Approximate values from a learned model for known or invented materials

| Crystal | Symmetry | Method | Cohesive energy [eV/atom] |
|---|---|---|---|
| PaN2 | P4/nmm | ML-r²SCAN | 6.90 |
| Pd(GaF4)F | #85 | ML-r2SCAN+rVV10 | 3.94 |
| Cs6Li5InAs2Te2Se2 | #72 | ML-r2SCAN+rVV10 | 2.89 |
| Ca2RhPdGa4 | #38 | ML-r²SCAN | 3.82 |
| TlAgSn2Br6 | R3 | ML-r2SCAN+rVV10 | 2.87 |
| Ag5AlO4 | #14 | ML-r²SCAN | 3.91 |
| Pd6InAs | P4/mmm | ML-r²SCAN | 4.09 |
| Ba3Zn2O5 | P2/c | ML-r²SCAN | 4.64 |
| Sr2Cu(HTeO3)2(TeO3)2 | #2 | ML-r²SCAN | 4.16 |
| La5AgZn2 | #140 | ML-r²SCAN | 3.38 |
| AgTeCl5 | #15 | ML-r²SCAN | 2.30 |
| Zr2PdIn | #123 | ML-r²SCAN | 4.97 |
| Ti6AlAs2 | #189 | ML-r²SCAN | 4.88 |
| Y6AlS5 | #12 | ML-r²SCAN | 5.57 |
| Mg4C3 | P21212 | ML-r²SCAN | 4.20 |
| Zr5Ta2Nb5O5Cl15 | #8 | ML-r²SCAN | 5.52 |
| MnAsS4 | #31 | ML-r2SCAN+rVV10 | 3.54 |
| PbSn6GeS8 | #10 | ML-r²SCAN | 3.55 |
| CaAg2Se2 | #164 | ML-r2SCAN+rVV10 | 3.77 |
| LaNiCoGe2 | #119 | ML-r²SCAN | 4.84 |
| Y3Cu3Al | #63 | ML-r²SCAN | 4.26 |
| LiMg8Pt4Au | #225 | ML-r²SCAN | 3.67 |
| TaNbAl4Si2C2 | R3m | ML-r²SCAN | 5.61 |
| Y4GaTe3 | #65 | ML-r2SCAN+rVV10 | 4.91 |
| Li2Mg2Bi3SbTe9 | Amm2 | ML-r²SCAN | 2.70 |
| ZrB2 (zirconium diboride) | #29 | ML-r²SCAN | 7.07 |
| HoMg14Cu5S18 | I-4 | ML-r²SCAN | 4.03 |
| Ti5Cu6Ga | #71 | ML-r²SCAN | 4.26 |
| Cs4H2Te | #122 | ML-r2SCAN+rVV10 | 2.12 |
| CdSb2N4 | R-3m | ML-r2SCAN+rVV10 | 3.39 |
| BaCaSc2CoRh | #1 | ML-r²SCAN | 3.95 |
| Zr15ZnIr7Rh2 | P-6m2 | ML-r²SCAN | 6.70 |